Surrogate-model predictions

| Formula | Space group | System | Method | Result |
|---|---|---|---|---|
| C-type Sc2O3 | - | Sn_{Sc}-V_{Sc} complex | estimated HSE | binding energy (positive if they attract) (between neutral defects) 3.4 eV |
| 4H-SiC | No. 186 | antisite carbon on the silicon sublattice adjacent to a vanadium substitutional on carbon | surrogate HSE | binding energy (positive if they attract) (Fermi level at the conduction band's bottom) 2.16 eV |